Estimates for ideal, clean interfaces

surrogate r2SCAN+rVV10 gives CuPd (110)/rutile-type GeO$_2$ (101) (remark: this method failed a lab check: a work of adhesion's change between two substrates) a work of separation of 1.65 J/m².
surrogate r2SCAN+rVV10 gives P-3m1 MgI2(0001) on Pnma BaCO3(001) a work of separation of 0.21 J/m².
surrogate r2SCAN+rVV10 predicts that a film of orthorhombic ZrPtGe (100) on orthorhombic PtGe$_2$ (110) has a work of separation of 3.27 J/m².
surrogate r2SCAN+rVV10 gives a film of cubic TaC (100) on cubic SrS (100) (remark: this method failed a lab check: work of separation) a work of separation of 0.63 J/m².
surrogate r2SCAN+rVV10 gives a film of hexagonal Ti (0001) on tetragonal TeO$_2$ (110) (remark: this method failed a lab check: work of separation) a work of separation of 6.09 J/m².
surrogate r2SCAN+rVV10 gives Fddd SrN6(011) on P-3m1 La2O2Se(01-11) a work of separation of 0.42 J/m².
surrogate r2SCAN+rVV10 gives Re (0001)/CoSi (001) (remark: this method has passed no lab check, and failed one on pairs that react) a work of separation of 4.3 J/m².
surrogate r2SCAN+rVV10 gives P4/mmm TiAl(001) on Fm-3m Co2MnAl(100) a work of separation of 5.73 J/m².
surrogate r2SCAN+rVV10 predicts that F-43m AlAs(110) on Pbam Pb3O4(100) has a work of separation of 1.61 J/m².
surrogate r2SCAN+rVV10 gives a film of cubic CoSi$_2$ (111) on tetragonal NbIr (101) a work of separation of 4.02 J/m².
surrogate r2SCAN+rVV10 gives a film of rhombohedral LaCuO$_3$ (01$\bar{1}$2) on orthorhombic CrB$_4$ (101) a work of separation of 5 J/m².
surrogate r2SCAN+rVV10 gives a film of orthorhombic IrSi (011) on rhombohedral KBiS$_2$ (11$\bar{2}$0) (remark: this method failed a lab check: work of separation) a work of separation of 0.95 J/m².
surrogate r2SCAN+rVV10 predicts that a film of orthorhombic ZrGe (010) on cubic ScB$_{12}$ (110) has a work of separation of 3.29 J/m².
surrogate r2SCAN+rVV10 predicts that a film of cubic PdSb$_2$ (111) on cubic MgPd (111) has a work of separation of 2.97 J/m².
surrogate r2SCAN+rVV10 gives a film of hexagonal Ta$_2$GaC (0001) on tetragonal NbIr (101) a work of separation of 5.18 J/m².
surrogate r2SCAN+rVV10 predicts that a film of TaN (10$\bar{1}$1) (P$\bar{6}$2m) on cubic GaN (110) (remark: this method failed a lab check: work of separation) has a work of separation of 2 J/m².
surrogate r2SCAN+rVV10 predicts that a film of cubic Nb$_3$Au (100) on tetragonal Ir$_3$Si (001) has a work of separation of 5.57 J/m².
surrogate r2SCAN+rVV10 predicts that a film of tetragonal ThCl$_4$ (001) on orthorhombic Sb$_2$Se$_3$ (100) has a work of separation of 0.24 J/m².
surrogate r2SCAN+rVV10 predicts that a film of cubic HfIr$_3$ (100) on cubic YPt$_2$ (110) has a work of separation of 4.03 J/m².
surrogate r2SCAN+rVV10 predicts that a film of monoclinic Pt$_3$Si (110) on rhombohedral NaBiO$_3$ (0001) (remark: this method failed a lab check: work of separation) has a work of separation of 2 J/m².
surrogate r2SCAN+rVV10 gives a film of orthorhombic VB (010) on cubic ZrO$_2$ (111) (remark: this method failed a lab check: work of separation) a work of separation of 2.55 J/m².
surrogate r2SCAN+rVV10 gives P213 OsSi(110) on R-3m SrCN2(01-12) a work of separation of 1.07 J/m².
surrogate r2SCAN+rVV10 predicts that Pd (111)/YTaO$_4$ (010) (remark: this method failed a lab check: a work of adhesion's change between two substrates) has a work of separation of 0.82 J/m².
surrogate r2SCAN+rVV10 predicts that TiN(001) on C(110) (diamond structure) (remark: this method failed its lab check) has a work of separation of 2.77 J/m².
surrogate r2SCAN+rVV10 gives a film of cubic Co (100) on cubic VIr$_3$ (100) a work of separation of 5.38 J/m².
surrogate r2SCAN+rVV10 gives Pm-3m SrTiO3(110) on Ibam SiS2(010) a work of separation of 0.24 J/m².
surrogate r2SCAN+rVV10 predicts that P-6m2 ZrTe(10-10) on C2/c Li3TaO4(001) (remark: this method failed a lab check: work of separation) has a work of separation of 0.33 J/m².
surrogate r2SCAN+rVV10 gives Pm-3m ScPd3(100) on Pm-3m PaIr3(100) a work of separation of 5.55 J/m².
surrogate r2SCAN+rVV10 predicts that a film of cubic Pt (100) on tetragonal Ta$_2$B (001) has a work of separation of 6.66 J/m².
surrogate r2SCAN+rVV10 gives P4/mmm NbIr(100) on P-3m1 Ni2In3(10-10) a work of separation of 3.48 J/m².
surrogate r2SCAN+rVV10 gives a film of tetragonal BaWO$_4$ (001) on cubic Ar (100) a work of separation of 0.16 J/m².
surrogate r2SCAN+rVV10 gives a film of rhombohedral LiPb (10$\bar{1}$1) on tetragonal Zr$_3$Ge (100) a work of separation of 2.12 J/m².